Formula; Symmetry; System; Theory; Remark; Acceptor level (0/−) above Ev [eV]
Tb₉Te₂S₄N₃O₃; Cm; carbon substituting for nitrogen (CN); ML-r²SCAN with HSE06 band edges; "further charges may be stable; 4f levels left out"; 0.68